Rough figures, taken from calculations and perturbed at random

Calculations on a nearest-neighbor pair of an O vacancy and an In_Sn substitution in alpha-SnO in P4/nmm with approximate HSE06 yield a binding energy of the -1 complex of 0.4 eV.
With approximate HSE06, we obtain for the N_O-N_O pair in monoclinic HfO2 a transition level above valence band (+4/+3) of 1.47 eV.
Calculations on the Ga vacancy and a single C atom replacing Ga on neighbouring sites in wurtzite GaN with approximate HSE06 yield a ε(+1/0) measured down from the conduction band edge of 2.68 eV.
Calculations on Cl on C's site next to interstitial H in 4H-SiC with approximate HSE06 yield an energy of the 0/-1 transition above the valence band top of 4.22 eV.
Calculations on a vacancy of Si next to interstitial H in beta-Si3N4 with approximate HSE06 (remark: the host may rearrange around v_Si–H_i(+1); v_Si can rearrange into a lower defect) yield a binding energy (attraction positive) for v_Si(0) + H_i(+1) → v_Si–H_i(+1) of 1.63 eV.
With approximate HSE06, we obtain for Be on C's site next to Mg on C's site in C in Fd-3m a distance of the -1/-2 level below the conduction band of 2.12 eV.
With approximate r2SCAN, we obtain for Hf atom at an interstitial site, q = +1 in silicon (unpaired electrons: 3) (remark: If the spin changes on the way, to 1 unpaired electrons, the barrier in r2SCAN could be as low as 2.18 eV; If the spin changes on the way, to 1 unpaired electrons, the barrier in HSE06 could be as low as 2.21 eV) a kinetic barrier to long-range diffusion (in all three dimensions) of 2.47 eV.
With approximate HSE06, we obtain for Mg on Al's site next to a vacancy of N in wurtzite AlN a neutral-state association energy of 4.72 eV.
Calculations on a nearest-neighbor pair of W substituting for Mo and P in place of one S atom in 2H-MoS2 with approximate HSE06 yield a binding energy (positive if they attract) (between neutral defects) of -0.56 eV.
Calculations on an O_N substitution in hexagonal BN with approximate HSE06 yield a ε(+1/0) referenced to the valence band edge of 4.95 eV.
With approximate HSE06, we obtain for a Cu interstitial beside C on the O site in alpha-Al2O3 in R-3c (remark: C_O–Cu_i(+5) can rearrange into a lower defect; C_O–Cu_i(+5) may not be converged; the host may rearrange around C_O–Cu_i(+5); a level of C_O–Cu_i may be missing) a binding energy of the complex formed via C_O(+3) + Cu_i(+2) → C_O–Cu_i(+5) of -0.92 eV.
With approximate HSE06, we obtain for C on O's site next to F on O's site in monoclinic Ga2O3 a charge-neutral pair binding energy of 1.64 eV.
Calculations on an Y atom occupying a Ca site next to a vacant Ca site in cubic CaF2 with approximate HSE06 (remark: the host may rearrange around Y_Ca(-1)) yield an equilibrium binding energy at the conduction band's bottom of -0.18 eV.
With approximate HSE06, we obtain for the nearest-neighbour configuration of substitutional Ca on the Zr site and a vacancy on the O sublattice in monoclinic ZrO2 a binding energy when E_F lies at mid-gap of 1.65 eV.
Calculations on Be at a site normally held by Ga and the Sn-on-Ga substitution on neighbouring sites in zinc-blende GaAs with approximate HSE06 yield a binding energy in the neutral charge state of 1.86 eV.